{"formula": "melt-quenched amorphous zirconium hafnium zinc oxynitride (Hf/(Zr+Hf+Zn) = 0.16, Zn/(Zr+Hf+Zn) = 0.04, N/(N+O) = 0.19)", "xc": "ML-r²SCAN with HSE06's shift", "remark": "a learned potential made the glass; this method failed a lab check", "estimated Tauc gap [eV]": 3.68}
{"formula": "melt-quenched amorphous Ti0.46Si0.4Al0.14O1.93", "xc": "ML-r²SCAN with HSE06's shift", "remark": "a learned potential made the glass; this method failed a lab check", "estimated Tauc gap [eV]": 4.42}
{"formula": "amorphous Co45Si39Ni16 oxide", "xc": "ML-r²SCAN with HSE06's shift", "remark": "a learned potential made the glass; this method failed a lab check", "estimated Tauc gap [eV]": 4.14}
{"formula": "melt-quenched amorphous W0.86Mg0.14O2.72", "xc": "ML-r²SCAN with HSE06's shift", "remark": "a learned potential made the glass; this method failed a lab check", "estimated Tauc gap [eV]": 4.09}
{"formula": "melt-quenched amorphous Si0.67Te0.33O2", "xc": "ML-r²SCAN with HSE06's shift", "remark": "a learned potential made the glass; this method failed a lab check", "estimated Tauc gap [eV]": 4.03}
{"formula": "amorphous Si71Mg20B9 oxynitride with 50% N", "xc": "ML-r²SCAN with HSE06's shift", "remark": "a learned potential made the glass; this method failed a lab check", "estimated Tauc gap [eV]": 5.11}
{"formula": "melt-quenched amorphous Hf0.94Ca0.06O1.94", "xc": "ML-r²SCAN with HSE06's shift", "remark": "a learned potential made the glass; this method failed a lab check", "estimated Tauc gap [eV]": 5.50}
{"formula": "melt-quenched amorphous S0.61P0.21Te0.18", "xc": "ML-r²SCAN with HSE06's shift", "remark": "a learned potential made the glass; this method failed a lab check", "estimated Tauc gap [eV]": 1.46}
{"formula": "amorphous Y71Mg15P14 oxide", "xc": "ML-r²SCAN with HSE06's shift", "remark": "a learned potential made the glass; this method failed a lab check", "estimated Tauc gap [eV]": 5.52}
{"formula": "melt-quenched amorphous Hf0.45Ba0.34Ti0.21O1.66", "xc": "ML-r²SCAN with HSE06's shift", "remark": "a learned potential made the glass; this method failed a lab check", "estimated Tauc gap [eV]": 4.70}
{"formula": "melt-quenched amorphous Zr0.67Ba0.33O1.67", "xc": "ML-r²SCAN with HSE06's shift", "remark": "a learned potential made the glass; this method failed a lab check", "estimated Tauc gap [eV]": 5.23}
{"formula": "amorphous Zr60Au27Nb13 oxide", "xc": "ML-r²SCAN with HSE06's shift", "remark": "a learned potential made the glass; this method failed a lab check", "estimated Tauc gap [eV]": 3.87}
{"formula": "melt-quenched amorphous Al0.39Si0.39Ca0.22O1.58", "xc": "ML-r²SCAN with HSE06's shift", "remark": "a learned potential made the glass; this method failed a lab check", "estimated Tauc gap [eV]": 6.33}
{"formula": "melt-quenched amorphous Se0.41Sb0.38Ge0.21", "xc": "ML-r²SCAN with HSE06's shift", "remark": "a learned potential made the glass; this method failed a lab check", "estimated Tauc gap [eV]": 0.61}
{"formula": "amorphous Ge42Ti8Te50", "xc": "ML-r²SCAN with HSE06's shift", "remark": "a learned potential made the glass; this method failed a lab check", "estimated Tauc gap [eV]": 0.53}
{"formula": "melt-quenched amorphous P0.47Si0.45Se0.08", "xc": "ML-r²SCAN with HSE06's shift", "remark": "a learned potential made the glass; this method failed a lab check", "estimated Tauc gap [eV]": 1.59}
{"formula": "melt-quenched amorphous Te0.37In0.28Ga0.23Ge0.12", "xc": "ML-r²SCAN with HSE06's shift", "remark": "a learned potential made the glass; this method failed a lab check", "estimated Tauc gap [eV]": 0.43}
{"formula": "amorphous Si79Fe21 oxynitride with 39% N", "xc": "ML-r²SCAN with HSE06's shift", "remark": "a learned potential made the glass; this method failed a lab check", "estimated Tauc gap [eV]": 4.05}
{"formula": "melt-quenched amorphous hafnium scandium oxynitride (Sc/(Hf+Sc) = 0.38, N/(N+O) = 0.1)", "xc": "ML-r²SCAN with HSE06's shift", "remark": "a learned potential made the glass; this method failed a lab check", "estimated Tauc gap [eV]": 4.27}
{"formula": "melt-quenched amorphous Hf0.51Ba0.32Ti0.17O1.68", "xc": "ML-r²SCAN with HSE06's shift", "remark": "a learned potential made the glass; this method failed a lab check", "estimated Tauc gap [eV]": 4.69}
{"formula": "melt-quenched amorphous Se0.61As0.19S0.17Ge0.03", "xc": "ML-r²SCAN with HSE06's shift", "remark": "a learned potential made the glass; this method failed a lab check", "estimated Tauc gap [eV]": 1.66}
{"formula": "melt-quenched amorphous La0.36Al0.34Zr0.18Si0.12O1.65", "xc": "ML-r²SCAN with HSE06's shift", "remark": "a learned potential made the glass; this method failed a lab check", "estimated Tauc gap [eV]": 5.66}
{"formula": "melt-quenched amorphous silicon aluminum oxynitride (Al/(Si+Al) = 0.32, N/(N+O) = 0.62)", "xc": "ML-r²SCAN with HSE06's shift", "remark": "a learned potential made the glass; this method failed a lab check", "estimated Tauc gap [eV]": 4.96}
{"formula": "melt-quenched amorphous Se0.57Ge0.31Y0.12", "xc": "ML-r²SCAN with HSE06's shift", "remark": "a learned potential made the glass; this method failed a lab check", "estimated Tauc gap [eV]": 1.54}
{"formula": "amorphous Hf34Ti34La32 oxide", "xc": "ML-r²SCAN with HSE06's shift", "remark": "a learned potential made the glass; this method failed a lab check", "estimated Tauc gap [eV]": 4.50}
{"formula": "melt-quenched amorphous Se0.43Si0.33Te0.24", "xc": "ML-r²SCAN with HSE06's shift", "remark": "a learned potential made the glass; this method failed a lab check", "estimated Tauc gap [eV]": 1.83}
{"formula": "melt-quenched amorphous Bi0.75Ti0.25O1.63", "xc": "ML-r²SCAN with HSE06's shift", "remark": "a learned potential made the glass; this method failed a lab check", "estimated Tauc gap [eV]": 3.33}
{"formula": "amorphous Te78Pb19Sb3", "xc": "ML-r²SCAN with HSE06's shift", "remark": "a learned potential made the glass; this method failed a lab check", "estimated Tauc gap [eV]": 0.54}
{"formula": "melt-quenched amorphous Si0.55P0.31Na0.14O1.94", "xc": "ML-r²SCAN with HSE06's shift", "remark": "a learned potential made the glass; this method failed a lab check", "estimated Tauc gap [eV]": 7.33}
{"formula": "melt-quenched amorphous silicon yttrium boron oxynitride (Y/(Si+Y+B) = 0.37, B/(Si+Y+B) = 0.2, N/(N+O) = 0.2)", "xc": "ML-r²SCAN with HSE06's shift", "remark": "a learned potential made the glass; this method failed a lab check", "estimated Tauc gap [eV]": 5.11}
{"formula": "melt-quenched amorphous hafnium lutetium oxynitride (Lu/(Hf+Lu) = 0.16, N/(N+O) = 0.1)", "xc": "ML-r²SCAN with HSE06's shift", "remark": "a learned potential made the glass; this method failed a lab check", "estimated Tauc gap [eV]": 4.34}
{"formula": "melt-quenched amorphous Se0.6Te0.24As0.16", "xc": "ML-r²SCAN with HSE06's shift", "remark": "a learned potential made the glass; this method failed a lab check", "estimated Tauc gap [eV]": 1.02}